{"formula": "orthorhombic Y3Cs10XeF25", "sg": "Pmna, orthorhombic", "xc": "ML-PBEsol+U", "α_el [Å³ per formula unit]": 57.9}
{"formula": "orthorhombic InMgAgSe3", "sg": "C2221, orthorhombic", "xc": "ML-HSE06 hybrid DFT", "α_el [Å³ per formula unit]": 24.3}
{"formula": "triclinic V7Ti16SiO40", "sg": "P-1, triclinic", "xc": "ML-HSE06 hybrid DFT", "α_el [Å³ per formula unit]": 57.8}
{"formula": "NaAlSn4Ge", "sg": "P1", "xc": "ML-HSE06 hybrid DFT", "α_el [Å³ per formula unit]": 37.3}
{"formula": "monoclinic NiP2O6", "sg": "C2/m, monoclinic", "xc": "ML-HSE06 hybrid DFT", "α_el [Å³ per formula unit]": 8.9}
{"formula": "SnTa2O6", "sg": "P31m", "xc": "ML-HSE06 hybrid DFT", "α_el [Å³ per formula unit]": 16.2}
{"formula": "orthorhombic Sc2Ba3F12", "sg": "Immm, orthorhombic", "xc": "ML-HSE06 hybrid DFT", "α_el [Å³ per formula unit]": 19.8}
{"formula": "monoclinic Sc2Ge2O7", "sg": "Cm, monoclinic", "xc": "ML-HSE06 hybrid DFT", "α_el [Å³ per formula unit]": 14.6}
{"formula": "KTlS3", "sg": "P-1", "xc": "ML-r²SCAN and r²SCAN+rVV10", "α_el [Å³ per formula unit]": 19.7}
{"formula": "ZnInSbSe2S2", "sg": "P1", "xc": "ML-r2SCAN meta-GGA", "α_el [Å³ per formula unit]": 30.0}
{"formula": "rhombohedral BaRuF6", "sg": "R-3, rhombohedral", "xc": "ML-HSE06 hybrid DFT", "α_el [Å³ per formula unit]": 9.4}
{"formula": "cubic HfSr6O8", "sg": "Fm-3m, cubic", "xc": "ML-HSE06 hybrid DFT", "α_el [Å³ per formula unit]": 26.4}
{"formula": "monoclinic RuLa2LiS6", "sg": "P21/c, monoclinic", "xc": "ML-HSE06 hybrid DFT", "α_el [Å³ per formula unit]": 35.8}
{"formula": "hexagonal Cu2Si3GeP6", "sg": "P-62m, hexagonal", "xc": "ML-HSE06 hybrid DFT", "α_el [Å³ per formula unit]": 40.3}
{"formula": "C15H13N5O", "sg": "P-1", "xc": "ML-r2SCAN meta-GGA", "α_el [Å³ per formula unit]": 33.6}
{"formula": "rhombohedral AlGaCd3Se6", "sg": "R3, rhombohedral", "xc": "ML-HSE06 hybrid DFT", "α_el [Å³ per formula unit]": 43.4}
{"formula": "Li3MoO3F3", "sg": "P1", "xc": "ML-r2SCAN meta-GGA", "α_el [Å³ per formula unit]": 9.9}
{"formula": "Lu2(TeO4)3", "sg": "P-62m", "xc": "ML-r²SCAN+U and HSE06", "α_el [Å³ per formula unit]": 25.8}
{"formula": "trigonal VTlSeF3", "sg": "P-3, trigonal", "xc": "ML-r²SCAN+U and HSE06", "α_el [Å³ per formula unit]": 13.1}
{"formula": "tetragonal SrH2", "sg": "P42/mnm, tetragonal", "xc": "ML-r2SCAN meta-GGA", "α_el [Å³ per formula unit]": 5.18}
{"formula": "Cs2Mo2O7", "sg": "P-1", "xc": "ML-r2SCAN meta-GGA", "α_el [Å³ per formula unit]": 21.0}
{"formula": "cubic Al4SbAs3", "sg": "P-43m, cubic", "xc": "ML-HSE06 hybrid DFT", "α_el [Å³ per formula unit]": 32.1}
{"formula": "orthorhombic Hg2Cd2Zn4SeS7", "sg": "I212121, orthorhombic", "xc": "ML-HSE06 hybrid DFT", "α_el [Å³ per formula unit]": 46.4}
{"formula": "triclinic Zn4TlSb3O12", "sg": "P-1, triclinic", "xc": "ML-HSE06 hybrid DFT", "α_el [Å³ per formula unit]": 29.9}
{"formula": "tetragonal CaSr3Cl8", "sg": "I4/mmm, tetragonal", "xc": "ML-r2SCAN meta-GGA", "α_el [Å³ per formula unit]": 30.7}
{"formula": "Ba2RaIrO6", "sg": "Fm-3m", "xc": "ML-r²SCAN and HSE06", "α_el [Å³ per formula unit]": 22.3}
{"formula": "monoclinic PaInO4", "sg": "C2/c, monoclinic", "xc": "ML-r2SCAN meta-GGA", "α_el [Å³ per formula unit]": 10.4}
{"formula": "GeSb4Se6S", "sg": "P-3m1", "xc": "ML-r²SCAN and r²SCAN+rVV10", "α_el [Å³ per formula unit]": 69}
{"formula": "triclinic PbHgIn7Y7S21O2", "sg": "P-1, triclinic", "xc": "ML-r2SCAN meta-GGA", "α_el [Å³ per formula unit]": 84}
{"formula": "C5H11MnNO6", "sg": "Cc", "xc": "ML-r²SCAN+U+rVV10 and HSE06", "α_el [Å³ per formula unit]": 16.0}
{"formula": "monoclinic Hg2O2", "sg": "C2/m, monoclinic", "xc": "ML-HSE06 hybrid DFT", "α_el [Å³ per formula unit]": 5.04}
{"formula": "monoclinic SiCr2O8", "sg": "C2/m, monoclinic", "xc": "ML-r²SCAN and r²SCAN+rVV10", "α_el [Å³ per formula unit]": 15.9}